Machine-learning estimates, not calculations

Pm-3m Fe4N(100) on R-3m MoB2(10-14)
functional: surrogate r2SCAN+rVV10
work of separation W_sep: 4.77 J/m2

Pb(111) on Al-ended V2AlC(0001) (211 MAX structure)
functional: surrogate r2SCAN+rVV10
remark: this method has passed no lab check, and failed one on pairs that react
work of separation W_sep: 1.39 J/m2

Fm-3m Pt(111) on P4/mbm V3B2(110)
functional: surrogate r2SCAN+rVV10
work of separation W_sep: 6.17 J/m2

Cu6Sn5(110) [C2/c] on a Ca3BN3(110) [P4/mmm] substrate
functional: surrogate r2SCAN+rVV10
remark: this method failed a lab check: work of separation
work of separation W_sep: 1.31 J/m2

Zr3AlN(001) [Cmcm] on a MgBr2(0001) [P-3m1] substrate
functional: surrogate r2SCAN+rVV10
remark: this method failed a lab check: work of separation
work of separation W_sep: 0.41 J/m2

Pm-3m ScAl3(100) on F-43m TbNiSb(100)
functional: surrogate r2SCAN+rVV10
remark: this method failed a lab check: work of separation
work of separation W_sep: 2.22 J/m2

NbIr(101) [P4/mmm] on a Nb(100) [Im-3m] substrate
functional: surrogate r2SCAN+rVV10
work of separation W_sep: 4.25 J/m2

Pm-3m LaPd3(110) on Pnnm FeAs2(101)
functional: surrogate r2SCAN+rVV10
remark: this method failed a lab check: work of separation
work of separation W_sep: 2.5 J/m2

P21/c BaO2H2(001) on I41/a SrZnF4(112)
functional: surrogate r2SCAN+rVV10
work of separation W_sep: 0.99 J/m2

Cr3C2(101) [Pnma] on a Nb2GaC(0001) [P63/mmc] substrate
functional: surrogate r2SCAN+rVV10
work of separation W_sep: 5.21 J/m2

YMg(110) [Pm-3m] on a TaSi2(10-10) [P6422] substrate
functional: surrogate r2SCAN+rVV10
work of separation W_sep: 2.86 J/m2

I4/mmm HfH2(101) on I4/mmm Ba2SnO4(001)
functional: surrogate r2SCAN+rVV10
remark: this method failed a lab check: work of separation
work of separation W_sep: 0.81 J/m2

Hf5Si3(0001) [P63/mcm] on a W(110) [Im-3m] substrate
functional: surrogate r2SCAN+rVV10
work of separation W_sep: 4.68 J/m2

LaMg3(100) [Fm-3m] on an IrSi(011) [Pnma] substrate
functional: surrogate r2SCAN+rVV10
work of separation W_sep: 2.96 J/m2

Au(110) [Fm-3m] on an Ag(111) [Fm-3m] substrate
functional: surrogate r2SCAN+rVV10
work of separation W_sep: 2.26 J/m2

Ba2Nb5O9(001) [P4/mmm] on a HfRu(100) [Pm-3m] substrate
functional: surrogate r2SCAN+rVV10
work of separation W_sep: 2.44 J/m2